Machine-learning estimates, not calculations

rhombohedral PdCoO2(01-15)/tetragonal K2PtCl4(001) interface / ML-estimated r2SCAN+rVV10 (remark: this method failed a lab check: work of separation) / W_sep 0.8 J/m²
orthorhombic CaTi2O4(001)/zircon-type ZrSiO4(110) interface / ML-estimated r2SCAN+rVV10 (remark: this method failed a lab check: work of separation) / W_sep 1.4 J/m²
spinel ZnCr2O4(100)/orthorhombic PdSe2(001) interface / ML-estimated r2SCAN+rVV10 / W_sep 0.6 J/m²
hexagonal Pd2Ge(11-21)/trigonal GeO2(10-10) interface / ML-estimated r2SCAN+rVV10 (remark: this method failed a lab check: work of separation) / W_sep 2.1 J/m²
hexagonal V2AlC(0001)/face-centered cubic Au(100) interface / ML-estimated r2SCAN+rVV10 / W_sep 4.1 J/m²
hexagonal Re(10-10)/rhombohedral ZnSnF6(01-12) interface / ML-estimated r2SCAN+rVV10 (remark: this method failed a lab check: work of separation) / W_sep 0.7 J/m²
α-GaF3(10-14)/sillenite-type Bi12GeO20(110) interface / ML-estimated r2SCAN+rVV10 / W_sep 1 J/m²
cubic Xe(110)/tetragonal CuGaTe2(110) interface / ML-estimated r2SCAN+rVV10 / W_sep 0.2 J/m²
cubic YIr2(110)/monoclinic AlNbO4(110) interface / ML-estimated r2SCAN+rVV10 (remark: this method failed a lab check: work of separation) / W_sep 1.8 J/m²
P4/nmm BaHBr(001) on Pnma GdGaO3(100) / ML-estimated r2SCAN+rVV10 / W_sep 0.4 J/m²
bct In(110)/cubic Laves phase LuIr2(100) interface / ML-estimated r2SCAN+rVV10 / W_sep 2.7 J/m²
tetragonal Sr2Nb5O9(001)/cubic TaN(100) interface / ML-estimated r2SCAN+rVV10 / W_sep 1.3 J/m²
tetragonal HfH2(101)/orthorhombic perovskite NaMgF3(010) interface / ML-estimated r2SCAN+rVV10 (remark: this method failed a lab check: work of separation) / W_sep 0.7 J/m²
P4/mmm TiAlN2(001) [rock salt (100)] on R-3m Sr2NBr(10-14) / ML-estimated r2SCAN+rVV10 (remark: this method failed a lab check: work of separation) / W_sep 1.2 J/m²
P63/mmc Ti2GaN(0001) on P3221 SiO2(10-10) / ML-estimated r2SCAN+rVV10 (remark: this method failed a lab check: work of separation) / W_sep 3.8 J/m²
hexagonal Zr5Al3C(10-10)/orthorhombic ScSi(010) interface / ML-estimated r2SCAN+rVV10 / W_sep 2.1 J/m²
I4/mmm In(101) on P6/mmm HfB2(11-20) / ML-estimated r2SCAN+rVV10 / W_sep 2.3 J/m²
Ni(001) coating on PbWO4(001) (scheelite type) / ML-estimated r2SCAN+rVV10 (remark: this method failed a lab check: a work of adhesion's change between two substrates) / W_sep 1.3 J/m²
M'-type GdTaO4(010)/orthorhombic ZrGeTe4(010) interface / ML-estimated r2SCAN+rVV10 / W_sep 0.3 J/m²
cubic SrMg(110)/TiSi2(010) [Fddd] interface / ML-estimated r2SCAN+rVV10 / W_sep 1.8 J/m²
cubic Fe4N(111)/SnSe(100) [Pnma] interface / ML-estimated r2SCAN+rVV10 (remark: this method failed a lab check: work of separation) / W_sep 2 J/m²
orthorhombic MoP2(111)/α-Ga(111) interface / ML-estimated r2SCAN+rVV10 / W_sep 1.8 J/m²
pyrite-type PdAs2(110)/rhombohedral Ca2PI(10-14) interface / ML-estimated r2SCAN+rVV10 (remark: this method failed a lab check: work of separation) / W_sep 0.8 J/m²
cubic SrHg(100)/rhombohedral YOF(0001) interface / ML-estimated r2SCAN+rVV10 (remark: this method failed a lab check: work of separation) / W_sep 0.6 J/m²